Estimated by a model fitted to DFT

formula	symmetry	case	method	remark	result
wurtzite AlN	-	tantalum substituting for aluminum paired with a vacancy on the aluminum sublattice	surrogate DFT-HSE06	-	binding energy of the complex ((Ta_Al–V_Al)[1-] formed from Ta_Al[2+] + V_Al[3-], isolated defects minus complex) 3.64 eV
4H-SiC	-	beryllium substituting for carbon paired with fluorine substituting for carbon	ML-DFT-HSE06	-	binding energy of the complex ((Be_C–F_C)[2+] formed from Be_C[1-] + F_C[3+], isolated defects minus complex) 2.09 eV
low quartz (SiO₂)	-	tellurium substituting for oxygen paired with zirconium substituting for silicon	ML-DFT-HSE06	-	binding energy of the complex (neutral pair from neutral constituents, isolated defects minus complex) 0.49 eV
2H-MoS₂	P6₃/mmc, hexagonal	fluorine substituting for sulfur paired with rhenium substituting for molybdenum	estimated DFT-HSE06	-	binding energy of the complex (neutral pair from neutral constituents, isolated defects minus complex) 0.39 eV
theta-Al₂O₃	-	lutetium substituting for aluminum paired with silicon substituting for aluminum	estimated DFT-HSE06	-	binding energy of the complex ((Lu_Al–Si_Al)[1-] formed from Lu_Al[0] + Si_Al[1-], isolated defects minus complex) 0.71 eV
bixbyite Sc₂O₃	-	diffusion of interstitial platinum, neutral	ML-estimated DFT-r2SCAN	-	migration barrier 1.47 eV
diamond cubic Si	-	substitutional palladium atom paired with manganese at an interstitial site	estimated DFT-HSE06	shallow levels aren't counted	charge-state transition level (2+/1+) under the CBM 1.1 eV
bixbyite In₂O₃	-	titanium substituting for indium paired with iron at an interstitial site	ML-estimated DFT-HSE06	-	binding energy of the complex ((Ti_In–Feᵢ)[1+] formed from Ti_In[1+] + Feᵢ[0], isolated defects minus complex) 0.15 eV
hexagonal La₂O₃	P3̄m1, trigonal	zirconium substituting for lanthanum paired with nitrogen at an interstitial site	ML-DFT-HSE06	shallow levels aren't counted	charge-state transition level (1-/2-) under the CBM 0.43 eV
fcc Au	-	diffusion of gold-site palladium via gold vacancies	surrogate DFT-r2SCAN	-	migration barrier 0.91 eV
rutile (TiO₂)	-	fluorine substituting for oxygen paired with cobalt at an interstitial site	ML-DFT-HSE06	-	binding energy of the complex (EF at midgap, isolated defects minus complex) -0.09 eV
cubic diamond (C)	-	substitutional calcium atom paired with nickel at an interstitial site	ML-predicted DFT-HSE06	-	binding energy of the complex ((Ca_C–Niᵢ)[0] formed from Ca_C[0] + Niᵢ[0], isolated defects minus complex) 3.97 eV
Ge-I	-	substitutional silicon atom paired with chromium at an interstitial site	surrogate DFT-HSE06	shallow levels aren't counted	charge-state transition level (2+/1+) under the CBM 0.72 eV
monoclinic HfO₂	-	copper at an interstitial site paired with hydrogen at an interstitial site	ML-estimated DFT-HSE06	-	binding energy of the complex ((Cuᵢ–Hᵢ)[3+] formed from Cuᵢ[2+] + Hᵢ[1+], isolated defects minus complex) -0.32 eV
wurtzite GaN	P6₃mc, hexagonal	phosphorus substituting for nitrogen paired with yttrium substituting for gallium	surrogate DFT-HSE06	shallow levels aren't counted	charge-state transition level (5+/4+) referenced to the VBM 0.04 eV
cubic Y₂O₃	-	zinc substituting for yttrium paired with copper at an interstitial site	surrogate DFT-HSE06	-	binding energy of the complex ((Zn_Y–Cuᵢ)[2+] formed from Zn_Y[0] + Cuᵢ[2+], isolated defects minus complex) 1.31 eV
zinc-blende ZnSe	-	iron substituting for zinc paired with hydrogen at an interstitial site	ML-predicted DFT-HSE06	shallow levels aren't counted	charge-state transition level (1+/1-) referenced to the VBM 1.74 eV
SnO2	P42/mnm	Pt migration by the interstitial mechanism, rutile, charge 0	surrogate DFT-r2SCAN	-	migration barrier 0.76 eV
2H-WS2	P63/mmc	Sb on W's site next to Se on S's site	ML-predicted DFT-HSE06	-	binding energy of the complex ((Sb_W–Se_S)[1-] formed from Sb_W[1-] + Se_S[0], isolated defects minus complex) -0.11 eV
zinc-blende Si₀.₅Ge₀.₅	-	silicon self-interstitial paired with vanadium at an interstitial site, ordered alloy	estimated DFT-HSE06	-	binding energy of the complex (neutral pair from neutral constituents, isolated defects minus complex) 1.34 eV
InGaZnO₄	P2/m, monoclinic	aluminum substituting for zinc paired with bromine substituting for oxygen, ordered alloy	estimated DFT-HSE06	-	binding energy of the complex ((Al_Zn–Br_O)[2+] formed from Al_Zn[1+] + Br_O[1+], isolated defects minus complex) -0.55 eV
zinc-blende ZnS	-	diffusion of sulfur-site nitrogen via sulfur vacancies, +1 charge state	estimated DFT-r2SCAN	-	migration barrier 2.05 eV
c-BN	-	tin substituting for boron paired with tungsten substituting for boron	estimated DFT-HSE06	shallow levels aren't counted	charge-state transition level (2+/1+) referenced to the VBM 3.47 eV
Si2N2O	Cmc21	As on O's site next to Zn on Si's site	estimated DFT-HSE06	shallow levels aren't counted	charge-state transition level (2+/1+) referenced to the VBM 1.07 eV
orthorhombic NiSi	-	diffusion of silicon-site scandium via silicon vacancies	ML-DFT-r2SCAN	-	migration barrier 1.9 eV
rutile GeO₂	-	diffusion of interstitial iron, neutral	surrogate DFT-r2SCAN	-	migration barrier 0.35 eV
zinc-blende GaSb	-	diffusion of gallium-site hafnium via gallium vacancies, +2 charge state	estimated DFT-HSE06	-	migration barrier 1.88 eV
WSe2	P63/mmc	Au migration by the interstitial mechanism, bulk 2H, charge -1	estimated DFT-r2SCAN	-	migration barrier 1.24 eV
rhombohedral LaAlO₃	-	diffusion of interstitial tin, +4 charge state	ML-DFT-r2SCAN	-	migration barrier 2.3 eV
wurtzite ZnO	-	diffusion of zinc-site boron via zinc vacancies, -1 charge state	ML-predicted DFT-HSE06	-	migration barrier 2.08 eV
rock-salt MgO	-	diffusion of interstitial yttrium, +3 charge state	ML-predicted DFT-HSE06	-	migration barrier 3.16 eV
rock-salt TiN	-	diffusion of nitrogen-site bismuth via nitrogen vacancies	surrogate DFT-r2SCAN	-	migration barrier 3.88 eV